Estimates from a network trained on simulations (not calculations).

ML-r2SCAN meta-GGA run on Zn31GeO32 (P1, triclinic) finished: predicted energy gap = 0.40 eV
ML-r2SCAN meta-GGA run on NaIr3O6 (P6_3/m, hexagonal) finished: predicted energy gap = 0.00 eV